NiPr2CaO5 [#71] by ML-r²SCAN+U → average electron effective mass 0.76 m_0